CaPt7's ML-estimated formation enthalpy is -0.39 eV per atom. RbNaO (I4/mmm, no. 139)'s ML-estimated formation enthalpy is -1.29 eV per atom.